Estimates from a network trained on simulations for known or invented materials (not simulated directly)

Q: What does ML-PBEsol + SOC give for Au1 La4 Zn3 (Pmmm, no. 47)?
A: The phonon-limited resistivity at 300 K is 73 μΩ cm.

Q: What does ML-PBEsol + SOC give for SrPt5 (P6/mmm)?
A: The phonon-limited resistivity at 300 K is 19.9 μΩ cm.

Q: What does ML-r²SCAN give for B1 Dy1 Fe1 (P4/nmm, no. 129)?
A: The phonon-limited resistivity at 300 K is 49 μΩ cm.

Task: estimate the ML-r²SCAN result for As5 Mn6 (Ibam, no. 72).
Answer: phonon-limited resistivity at 300 K 100 μΩ cm

Task: estimate the ML-r²SCAN result for Mo1 Nb1 V6 (Amm2, no. 38).
Answer: phonon-limited resistivity at 300 K 41.4 μΩ cm

Task: estimate the ML-r²SCAN result for TiGe (Cmcm).
Answer: phonon-limited resistivity at 300 K 33.0 μΩ cm

Task: estimate the ML-r²SCAN result for MnCo5 (P4/mmm).
Answer: phonon-limited resistivity at 300 K 7.3 μΩ cm

Q: What does ML-r²SCAN give for Au1 Cu5 P1 (P4/mmm, no. 123)?
A: The phonon-limited resistivity at 300 K is 9.3 μΩ cm.

Task: estimate the ML-r²SCAN result for Y4Al3Ge3 (Fdd2).
Answer: phonon-limited resistivity at 300 K 66 μΩ cm

Task: estimate the ML-r²SCAN result for Mo3 N6 W1 (R3, no. 146).
Answer: phonon-limited resistivity at 300 K 52 μΩ cm

Q: What does ML-r²SCAN give for Hf1 Ho2 Ir2 Sn5 (Pm-3m, no. 221)?
A: The phonon-limited resistivity at 300 K is 61 μΩ cm.

Task: estimate the ML-r²SCAN result for CuGe2 (Fm-3m).
Answer: phonon-limited resistivity at 300 K 10.1 μΩ cm